Surrogate-model predictions

When P6/mmm LaCu2(10-11) on top of R-3c LaAlO3(01-12) is calculated with estimated r2SCAN+rVV10 (remark: this method failed a lab check: work of separation), the work of separation is 1.64 J/m2.
When I4/m Hf5Te4(110) on R-3m RbLuS2(10-11) is calculated with estimated r2SCAN+rVV10 (remark: this method failed a lab check: work of separation), the work of separation is 0.96 J/m2.
When Fm-3m Yb(100) on top of P63/mmc Cd(0001) is calculated with estimated r2SCAN+rVV10, the work of separation is 1.55 J/m2.
When the Ta-terminated Ta2N(0001) (ε-Fe2N structure)–K(110) interface is calculated with estimated r2SCAN+rVV10 (remark: this method has passed no lab check, and failed one on pairs that react), the work of separation is 1.17 J/m2.
When P63/mmc AuSn(10-10) on P-3m1 HfSe2(0001) is calculated with estimated r2SCAN+rVV10 (remark: this method failed a lab check: work of separation), the work of separation is 0.42 J/m2.
We ran estimated r2SCAN+rVV10 on Fm-3m Al(100) on top of I4/mcm CuAl2(101) and found that its work of separation is 2.03 J/m2.
When P42/mnm SnO2(100) on R-3 CaSnO3(10-14) is calculated with estimated r2SCAN+rVV10, the work of separation is 1.62 J/m2.
We ran estimated r2SCAN+rVV10 on P6/mmm YCo5(0001) on top of R-3m SnSb2Te4(0001) (remark: this method failed a lab check: work of separation) and found that its work of separation is 1.58 J/m2.
We ran estimated r2SCAN+rVV10 on I41/amd YSi2(001) on Pm-3n Nb3Te(100) and found that its work of separation is 2.98 J/m2.
We ran estimated r2SCAN+rVV10 on I4/mcm Mo5Si3(110) on top of Fm-3m SrCl2(110) (remark: this method failed a lab check: work of separation) and found that its work of separation is 0.93 J/m2.
When P63/mmc V2GaC(0001) on top of C2/m Ga4GeO8(20-1) is calculated with estimated r2SCAN+rVV10 (remark: this method failed a lab check: work of separation), the work of separation is 1.8 J/m2.
When P63/mmc VP(10-10) on top of P42/mnm CrO2(100) is calculated with estimated r2SCAN+rVV10, the work of separation is 1.65 J/m2.
When Fm-3m Mg2Sn(110) on F-43m Li2AgSb(100) is calculated with estimated r2SCAN+rVV10, the work of separation is 1.04 J/m2.
When R-3m As(0001) on top of P-3m1 BaMg2P2(0001) is calculated with estimated r2SCAN+rVV10 (remark: this method failed a lab check: work of separation), the work of separation is 0.52 J/m2.
We ran estimated r2SCAN+rVV10 on Pm-3m CsAu(110) on top of I-42d CuAlTe2(110) and found that its work of separation is 0.73 J/m2.
When Fm-3m Ir(110) on top of I4/mmm TaNi2(112) is calculated with estimated r2SCAN+rVV10, the work of separation is 6.48 J/m2.